Predictions of a model fitted to DFT for known or invented materials (not first-principles results):

compound & theory & remark & result \\
\hline
titanium nitride (001)–zabuyelite-structured lithium carbonate (001) interface & ML-r2SCAN+rVV10 & this method failed a lab check & work of separation (WoS) 0.51 J/m2 \\
amorphous Ba0.6Si0.4O1.02N0.25 on GaN & ML-r2SCAN with hybrid band edges & a learned potential made the glass; this method failed a lab check & ΔE$_c$ (Ba$_{0.6}$Si$_{0.4}$O$_{1.02}$N$_{0.25}$ relative to GaN) 1.48 eV \\